Sn₃NiHf₂ [R3̄m] by ML-r²SCAN+rVV10 → magnetization M 0.00 Bohr magnetons per atom